Estimated by a model fitted to DFT

Task: estimate the estimated HSE06 result for a vacancy left by a missing O atom paired with the F_i defect at nearest-neighbour distance in quartz (SiO2) (P3221).
Answer: binding energy (positive if they attract) (v_O(+2) + F_i(-1) → v_O–F_i(+1)) 4.79 eV

Task: estimate the ML-estimated HSE06 result for the nearest-neighbour configuration of the H_i defect and interstitial Be in cubic diamond (C).
Answer: binding energy evaluated at the valence band's top -0.18 eV

Task: estimate the ML-predicted HSE06 result for a hydrogen interstitial beside beryllium at a carbon site in 4H-SiC.
Answer: binding energy (positive if they attract) (Fermi level at the conduction band's bottom) -0.02 eV

Task: estimate the ML-predicted r2SCAN result for B-site Be with an adjacent B vacancy in charge state -4 in BN (F-43m) (zinc-blende).
Answer: migration energy 2.95 eV

Task: estimate the ML-r2SCAN result for Fe_i^+3 in Cu2O (Pn-3m) (cuprite).
Answer: diffusion barrier 0.39 eV

Q: What does surrogate r²SCAN give for interstitial vanadium diffusion in tin dioxide (P4_2/mnm, #136) (rutile, +2 charge state)?
A: The migration barrier is 0.94 eV.

Q: What does ML-predicted HSE06 give for Mg occupying one Si site and Ga occupying one Si site side by side in diamond cubic Si?
A: The binding energy (positive if they attract) (between neutral defects) is 1.35 eV.

Task: estimate the ML-estimated HSE06 result for Li substituting for Hf adjacent to an extra Cr atom between lattice sites in monoclinic HfO2 (P21/c).
Answer: binding energy of the pair in charge state +3 2.74 eV

Q: What does ML-HSE06 give for Ca substituting for Zn with the V_Ga defect as its nearest neighbour in InGaZnO4 (P2/m) (an ordered alloy)?
A: The binding energy in the neutral charge state is 0.58 eV.

Task: estimate the surrogate HSE06 result for a Ti atom occupying a Mg site next to a Li atom at an interstitial site in MgO (Fm-3m).
Answer: binding energy (positive if they attract) (Ti_Mg(+2) + Li_i(+1) → Ti_Mg–Li_i(+3)) -0.82 eV

Task: estimate the ML-r2SCAN result for Zr(i)(+2) in zinc-blende ZnSe.
Answer: energy barrier for diffusion (excluding formation) 1.34 eV

Q: What does estimated HSE06 give for a complex of La replacing a Si atom and interstitial Co in zircon (ZrSiO4)?
A: The binding energy (positive if they attract) (La_Si(-1) + Co_i(-1) → La_Si–Co_i(-2)) is 0.11 eV.

Task: estimate the ML-estimated HSE06 result for a complex of rhenium in place of one zirconium atom and a titanium atom occupying a zirconium site in monoclinic ZrO2.
Answer: binding energy (Fermi level at mid-gap) 0.16 eV

Task: estimate the estimated HSE06 result for Zr on the Si sublattice directly beside a single C atom replacing O in HfSiO4 (I41/amd) (remark: shallow levels aren't counted).
Answer: thermodynamic +4/+2 level above the valence band 2.5 eV

Task: estimate the ML-predicted HSE06 result for a nearest-neighbor pair of La at a Ge site and C in place of one Ge atom in alpha-Ge.
Answer: binding energy when E_F lies at the valence band's top 1.02 eV

Task: estimate the ML-predicted HSE06 result for an interstitial C atom adjacent to an interstitial Ni atom in zinc-blende SiGe (an ordered alloy).
Answer: defect-pair binding energy for C_i(-1) + Ni_i(0) → C_i–Ni_i(-1) 0.85 eV